{"compound": "amorphous Hf0.9Sc0.1O1.95 on In2AsP", "method": "ML-r2SCAN with hybrid band edges", "remark": "a learned potential made the glass; this method failed a lab check", "conduction-edge offset (barrier for electrons) [eV]": 3.02}
{"compound": "amorphous Hf0.1Ti0.9O2/InSb gate stack", "method": "ML-r2SCAN with hybrid band edges", "remark": "a learned potential made the glass; this method failed a lab check", "conduction-edge offset (barrier for electrons) [eV]": 1.77}
{"compound": "amorphous Sc0.8Ti0.2O1.6 on 4H-SiC", "method": "ML-r2SCAN with hybrid band edges", "remark": "a learned potential made the glass; this method failed a lab check", "conduction-edge offset (barrier for electrons) [eV]": 0.18}
{"compound": "amorphous Dy0.5Hf0.5O1.5N0.17/GaN gate stack", "method": "ML-r2SCAN with hybrid band edges", "remark": "a learned potential made the glass; this method failed a lab check; 4f levels left out", "conduction-edge offset (barrier for electrons) [eV]": 1.55}
{"compound": "amorphous As0.8Ca0.2O1.4 on 4H-SiC", "method": "ML-r2SCAN with hybrid band edges", "remark": "a learned potential made the glass; this method failed a lab check", "conduction-edge offset (barrier for electrons) [eV]": 0.72}
{"compound": "amorphous N0.9La0.1O2.4/ML MoS2 gate stack", "method": "ML-r2SCAN with hybrid band edges", "remark": "a learned potential made the glass; this method failed a lab check", "conduction-edge offset (barrier for electrons) [eV]": 1.67}
{"compound": "amorphous Ga0.7Nb0.3O1.8/ML WS2 gate stack", "method": "ML-r2SCAN with hybrid band edges", "remark": "a learned potential made the glass; this method failed a lab check", "conduction-edge offset (barrier for electrons) [eV]": 0.48}
{"compound": "amorphous Ge0.7Ta0.3O2.15/InGaAs2 gate stack", "method": "ML-r2SCAN with hybrid band edges", "remark": "a learned potential made the glass; this method failed a lab check", "conduction-edge offset (barrier for electrons) [eV]": 2.12}
{"compound": "amorphous Hf0.7N0.3O2.15/SiGe3 gate stack", "method": "ML-r2SCAN with hybrid band edges", "remark": "a learned potential made the glass; this method failed a lab check", "conduction-edge offset (barrier for electrons) [eV]": 1.75}
{"compound": "amorphous SiSnO4/ML MoS2 gate stack", "method": "ML-r2SCAN with hybrid band edges", "remark": "a learned potential made the glass; this method failed a lab check", "conduction-edge offset (barrier for electrons) [eV]": -0.03}
{"compound": "amorphous Mg0.7Ta0.3O1.45/SiGe gate stack", "method": "ML-r2SCAN with hybrid band edges", "remark": "a learned potential made the glass; this method failed a lab check", "conduction-edge offset (barrier for electrons) [eV]": 1.99}
{"compound": "amorphous Si0.6Hf0.4O1.45N0.36 on 4H-SiC", "method": "ML-r2SCAN with hybrid band edges", "remark": "a learned potential made the glass; this method failed a lab check", "conduction-edge offset (barrier for electrons) [eV]": 1.61}
{"compound": "amorphous Zn0.7Si0.3O1.3/GaN gate stack", "method": "ML-r2SCAN with hybrid band edges", "remark": "a learned potential made the glass; this method failed a lab check", "conduction-edge offset (barrier for electrons) [eV]": 0.96}
{"compound": "amorphous Al0.7Si0.3O0.66N0.66 on Si", "method": "ML-r2SCAN with hybrid band edges", "remark": "a learned potential made the glass; this method failed a lab check", "conduction-edge offset (barrier for electrons) [eV]": 1.37}
{"compound": "amorphous Tm0.5Si0.5N1.17/4H-SiC gate stack", "method": "ML-r2SCAN with hybrid band edges", "remark": "a learned potential made the glass; this method failed a lab check; 4f levels left out", "conduction-edge offset (barrier for electrons) [eV]": 0.48}
{"compound": "amorphous Ge0.9La0.1O1.95 on InAs", "method": "ML-r2SCAN with hybrid band edges", "remark": "a learned potential made the glass; this method failed a lab check", "conduction-edge offset (barrier for electrons) [eV]": 2.23}
{"compound": "amorphous Ge0.1Ti0.9O2/GaN gate stack", "method": "ML-r2SCAN with hybrid band edges", "remark": "a learned potential made the glass; this method failed a lab check", "conduction-edge offset (barrier for electrons) [eV]": 0.74}
{"compound": "amorphous Y0.9Be0.1O1.05N0.26/GaN gate stack", "method": "ML-r2SCAN with hybrid band edges", "remark": "a learned potential made the glass; this method failed a lab check", "conduction-edge offset (barrier for electrons) [eV]": 1.10}
{"compound": "amorphous NbNO5 on GaN", "method": "ML-r2SCAN with hybrid band edges", "remark": "a learned potential made the glass; this method failed a lab check", "conduction-edge offset (barrier for electrons) [eV]": 1.04}
{"compound": "amorphous Ta0.6Y0.4O2.1/Ge gate stack", "method": "ML-r2SCAN with hybrid band edges", "remark": "a learned potential made the glass; this method failed a lab check", "conduction-edge offset (barrier for electrons) [eV]": 2.13}
{"compound": "amorphous Hf0.8Al0.2O1.9/Ge gate stack", "method": "ML-r2SCAN with hybrid band edges", "remark": "a learned potential made the glass; this method failed a lab check", "conduction-edge offset (barrier for electrons) [eV]": 2.79}
{"compound": "amorphous Be0.9Hf0.1O1.1/ML WS2 gate stack", "method": "ML-r2SCAN with hybrid band edges", "remark": "a learned potential made the glass; this method failed a lab check", "conduction-edge offset (barrier for electrons) [eV]": 3.19}
{"compound": "amorphous YN0.14O1.29/ML WS2 gate stack", "method": "ML-r2SCAN with hybrid band edges", "remark": "a learned potential made the glass; this method failed a lab check", "conduction-edge offset (barrier for electrons) [eV]": 2.86}
{"compound": "amorphous Zr0.8Al0.2O1.9/3C-SiC gate stack", "method": "ML-r2SCAN with hybrid band edges", "remark": "a learned potential made the glass; this method failed a lab check", "conduction-edge offset (barrier for electrons) [eV]": 2.08}
{"compound": "amorphous Ga0.9Sc0.1O0.91N0.39/ML WS2 gate stack", "method": "ML-r2SCAN with hybrid band edges", "remark": "a learned potential made the glass; this method failed a lab check", "conduction-edge offset (barrier for electrons) [eV]": 0.05}
{"compound": "amorphous P0.6Al0.4O2.1/SiGe gate stack", "method": "ML-r2SCAN with hybrid band edges", "remark": "a learned potential made the glass; this method failed a lab check", "conduction-edge offset (barrier for electrons) [eV]": 3.76}
{"compound": "amorphous Y0.6Hf0.4O1.7/InAs gate stack", "method": "ML-r2SCAN with hybrid band edges", "remark": "a learned potential made the glass; this method failed a lab check", "conduction-edge offset (barrier for electrons) [eV]": 3.35}
{"compound": "amorphous Dy0.6Sn0.4O1.46N0.16/GaN gate stack", "method": "ML-r2SCAN with hybrid band edges", "remark": "a learned potential made the glass; this method failed a lab check; 4f levels left out", "conduction-edge offset (barrier for electrons) [eV]": 0.05}
{"compound": "amorphous Ta0.8Zr0.2O2.4/InAs gate stack", "method": "ML-r2SCAN with hybrid band edges", "remark": "a learned potential made the glass; this method failed a lab check", "conduction-edge offset (barrier for electrons) [eV]": 2.65}
{"compound": "amorphous Nb0.9Ti0.1O2.1N0.23/InAs gate stack", "method": "ML-r2SCAN with hybrid band edges", "remark": "a learned potential made the glass; this method failed a lab check", "conduction-edge offset (barrier for electrons) [eV]": 1.84}
{"compound": "amorphous Mg0.7Sm0.3O0.84N0.21/4H-SiC gate stack", "method": "ML-r2SCAN with hybrid band edges", "remark": "a learned potential made the glass; this method failed a lab check; 4f levels left out", "conduction-edge offset (barrier for electrons) [eV]": -0.49}
{"compound": "amorphous Ga0.8In0.2O1.29N0.14/Si gate stack", "method": "ML-r2SCAN with hybrid band edges", "remark": "a learned potential made the glass; this method failed a lab check", "conduction-edge offset (barrier for electrons) [eV]": -0.94}